Surrogate-model predictions

| Compound | Functional | Remark | Separation work [J m⁻²] |
|---|---|---|---|
| B2 PrCd(111) on orthorhombic FeP₂(010) | ML-r2SCAN+rVV10 | this method failed a lab check: work of separation | 2.7 |
| TiSi₂(001) [Fddd] on cubic ZrRu(110) | ML-r2SCAN+rVV10 | - | 3.85 |